Machine-learned estimates follow: all values approximate what the named method would give, and none is a calculation or measurement. Some random noise has been added.

The relaxed separation energy per unit area for Ba(110) on Zr-ended aluminium diboride-type ZrB2(0001) with 7.7 O atoms per square nanometre where the two meet (remark: this method has passed no lab check, and failed one on pairs that react), according to ML-r2SCAN+rVV10, is 1.8 J/m².
Q: What is the ML-r2SCAN bulk-to-interface segregation energy for an extra Au atom between lattice sites at the junction of ScPt3 and Si(111) (remark: an idealized interface)? A: -1.9 eV.
For reference, the ML-HSE06 binding energy (cost of moving the two defects far apart, all species neutral) for a pair of adjacent defects in GeO2 (P3121) comprising a vacant O site and the Ru_Ge substitutional defect is 2.9 eV.
Our ML-r2SCAN estimate of the interface segregation energy for Ga substituting for Si at the buried interface of Sr (fcc)-covered Si(111) (remark: an idealized interface) is -1.0 eV.
When a film of Pd(111) on Ti-ended TiB2(0001) (aluminium diboride structure) with 5.4 atoms of F per square nanometre at the interface (remark: not checked against measurements) is treated with ML-r2SCAN, the film-substrate work of separation (including relaxation, with the impurity remaining on the surface where it is more stable) is 2.17 J/m².
ML-r2SCAN | the Zn_Si substitutional defect placed at the ZrCr2 (relaxed from COD 1524738)-on-Si(001) interface (remark: an idealized interface) | minimum segregation energy (interface minus semiconductor interior, at the most favourable site) | -2.6 eV
With the ML-r2SCAN functional, the relaxed film-substrate work of separation for the Pd(111)/corundum-type In2O3(11-20) interface after the addition of F impurities at 3.3e14 cm⁻² (remark: not checked against measurements) works out to about 1.2 J/m2.
The ML-HSE06 functional places the pair binding strength (energy by which the neutral pair lies below its separate neutral constituents) for As substituting for N in the first coordination shell of F at a site normally held by N in cubic BN at about 0.9 eV.
As for the nearest-neighbour configuration of an extra Nb atom between lattice sites and substitutional Si in germanium (remark: all defects neutral), the pairwise binding energy with ML-HSE06 comes out at 0.4 eV.
The value we adopt for the ML-r2SCAN+rVV10 relaxed work of separation (cost per unit area of detaching the film, with the impurity on the more favourable face) of TiO2-ended BaTiO3(001) (cubic perovskite structure) covered first with B at 0.42 monolayer coverage and then with Nb(110) (remark: this method failed a lab check: a work of adhesion's change between two substrates) is 2.8 J/m².
Evaluating the relaxed work of separation (cost per unit area of detaching the film, with the impurity on the more favourable face) for Rh(001) on bixbyite-type In2O3(110) with a sheet density of 3.4e14 O atoms per cm² between them (remark: not checked against measurements) with ML-r2SCAN gives 1.1 J/m².
In the ML-HSE06 description of a single Nb interstitial paired with the F interstitial at nearest-neighbour distance in LaAlO3 (R-3c) (remark: all defects neutral), the pairwise binding energy is 4.5 eV.
